Provenance: each value below was estimated by a machine-learned model emulating the named method, and none was calculated or measured. Some random noise has been added.

Within ML-estimated DFT (r2SCAN), the best-site segregation energy (interface minus semiconductor interior) for the Zr_i defect placed at the RuO<sub>2</sub>-on-Ge(100) interface (remark: an idealized interface) comes to -7.58 eV.
For one nickel atom in an interstitial position in the interfacial region of LaSi<sub>2</sub>/SiGe(100) (remark: an idealized interface), the dopant segregation energy at the ML-estimated DFT (r2SCAN) level of theory is -1.7 eV.
Modelling an interstitial nitrogen atom where NbGe<sub>2</sub> meets Si(110) (remark: an idealized interface) with ML-estimated DFT (r2SCAN), one finds that the interfacial dopant segregation energy is -1.1 eV.
Going by ML-estimated DFT (r2SCAN), the segregation energy for a single antimony atom replacing Si at the junction of W and Si(100) (remark: an idealized interface) should be -0.6 eV.
In the case of the indium-on-Si substitution in the interfacial region of ScRh<sub>3</sub>/Si(100) (remark: an idealized interface), the interface segregation energy (lowest-energy interface site minus semiconductor bulk site) from ML-estimated DFT (r2SCAN) is -1.3 eV.
Note that the ML-estimated DFT (r2SCAN) dopant segregation energy (positive if the dopant prefers the semiconductor interior to every interface site) for an interface between Pd<sub>5</sub>B<sub>2</sub> and Ge(100) containing the C_i defect (remark: an idealized interface) is -2.1 eV.
The minimum segregation energy (interface minus semiconductor interior, at the most favourable site) obtained with ML-estimated DFT (r2SCAN) for a single gold interstitial at the interface that Si(111) forms with Os (remark: an idealized interface) is -2.1 eV.
For the interface segregation energy (lowest-energy interface site minus semiconductor bulk site) for an interstitial platinum atom placed at the PtGe<sub>2</sub>-on-Si(110) interface (remark: an idealized interface), the ML-estimated DFT (r2SCAN) value is about -1.7 eV.
ML-estimated DFT (r2SCAN) | one tungsten atom in an interstitial position sitting between the PdH (relaxed from COD 1539199) film and the Si(111) surface (remark: an idealized interface) | interface segregation energy (referenced to the dopant inside the semiconductor, negative if the best interface site attracts it) | about -2.06 eV
As for the HfO<sub>1.22</sub>N<sub>0.52</sub>/SiGe(100) heterointerface hosting an extra chlorine atom between lattice sites (remark: an idealized interface; a learned potential made the glass), the segregation energy per atom (most stable interface position minus a position inside the semiconductor) with ML-estimated DFT (r2SCAN) comes out at about -0.9 eV.
The ML-estimated DFT (r2SCAN) value of the segregation energy per dopant atom for silver at an interstitial site placed at the Ta<sub>0.8</sub>Zr<sub>0.2</sub>O<sub>2.4</sub>-on-SiGe<sub>3</sub>(001) interface (remark: an idealized interface; a learned potential made the glass) is -1.2 eV.
For an interface between GdSi<sub>2</sub> and Si(110) containing a single selenium atom replacing Si (remark: an idealized interface), ML-estimated DFT (r2SCAN) gives the segregation energy (final minus initial energy as the dopant leaves the semiconductor interior for the best interface site) as -3.1 eV.
ML-estimated DFT (r2SCAN) interface segregation energy (referenced to the dopant inside the semiconductor, negative if the best interface site attracts it) for the Mo_i defect where Fe<sub>3</sub>Si (D03) meets Si(111) (remark: an idealized interface): -2.47 eV.
